{"compound": "amorphous Al53Y41As6 oxide", "method": "ML-r2SCAN meta-GGA", "remark": "a learned potential made the glass", "per-atom formation energy [eV per atom]": -3.34}
{"compound": "amorphous Ga15Ge11As6S68", "method": "ML-r²SCAN+D3", "remark": "a learned potential made the glass", "per-atom formation energy [eV per atom]": -0.32}
{"compound": "a-Ti–Mg–Ta–O (18.2 at.% Ti, 10.7 at.% Mg, 6.8 at.% Ta and 64.2 at.% O)", "method": "ML-r2SCAN meta-GGA", "remark": "a learned potential made the glass", "per-atom formation energy [eV per atom]": -2.86}
{"compound": "a-Si–Ta–Mg–O–N (20.4 at.% Si, 8.5 at.% Ta, 8.1 at.% Mg, 48.5 at.% O and 14.5 at.% N)", "method": "ML-r2SCAN meta-GGA", "remark": "a learned potential made the glass", "per-atom formation energy [eV per atom]": -2.44}